Surrogate-model predictions

Task: estimate the surrogate hybrid DFT (HSE06) result for Zr on Hf's site next to interstitial Cr in monoclinic HfO2 in P21/c.
Answer: association energy (> 0 is attractive) for Zr<sub>Hf</sub><sup>0</sup> + Cr<sub>i</sub><sup>-</sup> ⇌ (Zr<sub>Hf</sub>-Cr<sub>i</sub>)<sup>-</sup> 0.15 eV